ML estimates for real and hypothetical materials.

Compound  Symmetry  System  Theory  Result
C$_{10}$H$_{17}$NO  P-1, triclinic  300 K  ML-r2SCAN+rVV10  isotopically pure lattice thermal conductivity 1.71 W/(m K)
Al$_{3}$CuO$_{6}$  R3, rhombohedral  300 K  ML-r2SCAN meta-GGA  isotopically pure lattice thermal conductivity 22.0 W/(m K)
LaSc3V4O16  C222  at 300 K  ML-r2SCAN meta-GGA  isotopically pure lattice thermal conductivity 3.8 W/(m K)
Bi$_{2}$CaO$_{6}$  P321, trigonal  300 K  ML-r2SCAN meta-GGA  isotopically pure lattice thermal conductivity 5.2 W/(m K)
K4Au6S5  P31m  at 300 K  ML-r2SCAN+rVV10  isotopically pure lattice thermal conductivity 0.54 W/(m K)
RbSe$_{2}$Tm  C2/m, monoclinic  300 K  ML-r2SCAN+rVV10  isotopically pure lattice thermal conductivity 3.09 W/(m K)
Br$_{3}$La$_{3}$O$_{6}$W  P6$_{3}$/m, hexagonal  300 K  ML-r2SCAN meta-GGA  isotopically pure lattice thermal conductivity 2.71 W/(m K)
AgAlSeTe  C2/c  -  ML-r2SCAN+rVV10  mean lattice thermal conductivity with one isotope of each element at 300 K by the Boltzmann equation in r2SCAN 0.66 W/(m K)
Mg2Sn7O16  P-3m1  -  ML-r2SCAN meta-GGA  mean lattice thermal conductivity with one isotope of each element at 300 K by the Boltzmann equation in r2SCAN 10.6 W/(m K)
Pa3TaO8  P2/c  at 300 K  ML-r2SCAN meta-GGA  isotopically pure lattice thermal conductivity 6.1 W/(m K)
AlCr$_{3}$S$_{8}$Sr$_{2}$  R-3m, rhombohedral  300 K  ML-r2SCAN meta-GGA  isotopically pure lattice thermal conductivity 4.6 W/(m K)
Ba$_{6}$NP$_{3}$  R-3, rhombohedral  300 K  ML-r2SCAN+rVV10  isotopically pure lattice thermal conductivity 1.18 W/(m K)
GaCl3  C2/m  at 300 K  ML-r2SCAN+rVV10  isotopically pure lattice thermal conductivity 1.72 W/(m K)
S$_{4}$Se$_{2}$Sr$_{3}$Te$_{3}$Tl$_{12}$  P-1, triclinic  300 K  ML-r2SCAN+rVV10  isotopically pure lattice thermal conductivity 0.40 W/(m K)
N$_{2}$SeZr$_{2}$  P6$_{3}$/mmc, hexagonal  300 K  ML-r2SCAN meta-GGA  isotopically pure lattice thermal conductivity 20.1 W/(m K)
LiGaBSb7O21  C2  temperature: 300  ML-r2SCAN meta-GGA  mean lattice thermal conductivity with one isotope of each element at 300 K by the Boltzmann equation in r2SCAN 7.9 W/(m K)
CoSO4  Cmcm  at 300 K  ML-r2SCAN+U  isotopically pure lattice thermal conductivity 6.5 W/(m K)
Ba3NaBe3Zn4As7  P-1  -  ML-r2SCAN+D4  mean lattice thermal conductivity with one isotope of each element at 300 K by the Boltzmann equation in r2SCAN 2.00 W/(m K)
CuGaTe$_{4}$Zn$_{2}$  P222$_{1}$, orthorhombic  300 K  ML-r2SCAN+rVV10  isotopically pure lattice thermal conductivity 10.3 W/(m K)
AlBC$_{3}$IMg$_{2}$N$_{7}$  C2, monoclinic  300 K  ML-r2SCAN meta-GGA  isotopically pure lattice thermal conductivity 5.9 W/(m K)
ZrSnSiO6  C2/m  temperature: 300  ML-r2SCAN meta-GGA  mean lattice thermal conductivity with one isotope of each element at 300 K by the Boltzmann equation in r2SCAN 14.0 W/(m K)
AcAgMg$_{2}$O$_{4}$  Cc, monoclinic  -  ML-r2SCAN meta-GGA  mean lattice thermal conductivity with one isotope of each element at 300 K by the Boltzmann equation in r2SCAN 2.64 W/(m K)
HNOTh  P2$_{1}$/m, monoclinic  -  ML-r2SCAN meta-GGA  mean lattice thermal conductivity with one isotope of each element at 300 K by the Boltzmann equation in r2SCAN 10.3 W/(m K)
Mn$_{2}$O$_{9}$Ta$_{2}$Zn$_{2}$  I4/mmm, tetragonal  300 K  ML-r2SCAN+U  isotopically pure lattice thermal conductivity 3.4 W/(m K)
Al$_{2}$Hg$_{3}$Mg$_{2}$SSe$_{7}$  P-1, triclinic  -  ML-r2SCAN meta-GGA  mean lattice thermal conductivity with one isotope of each element at 300 K by the Boltzmann equation in r2SCAN 0.68 W/(m K)
As$_{4}$GeS$_{8}$  F-43m, cubic  -  ML-r2SCAN meta-GGA  mean lattice thermal conductivity with one isotope of each element at 300 K by the Boltzmann equation in r2SCAN 1.30 W/(m K)
CuIn$_{3}$Sb$_{2}$Te$_{2}$  Fmm2, orthorhombic  temperature: 300  ML-r2SCAN meta-GGA  mean lattice thermal conductivity with one isotope of each element at 300 K by the Boltzmann equation in r2SCAN 5.9 W/(m K)
Al$_{2}$GeTe$_{4}$  P-1, triclinic  -  ML-r2SCAN+D4  mean lattice thermal conductivity with one isotope of each element at 300 K by the Boltzmann equation in r2SCAN 1.68 W/(m K)
NaP$_{3}$Si$_{2}$  Cmc2$_{1}$, orthorhombic  temperature: 300  ML-r2SCAN meta-GGA  mean lattice thermal conductivity with one isotope of each element at 300 K by the Boltzmann equation in r2SCAN 4.9 W/(m K)
Mg2AlO3F  C2  at 300 K  ML-r2SCAN meta-GGA  isotopically pure lattice thermal conductivity 14.3 W/(m K)
O$_{20}$Se$_{4}$Ti$_{3}$Zr  P4$_{1}$2$_{1}$2, tetragonal  300 K  ML-r2SCAN+U  isotopically pure lattice thermal conductivity 1.26 W/(m K)
AgGa$_{5}$S$_{8}$  P-42m, tetragonal  -  ML-r2SCAN+rVV10  mean lattice thermal conductivity with one isotope of each element at 300 K by the Boltzmann equation in r2SCAN 3.9 W/(m K)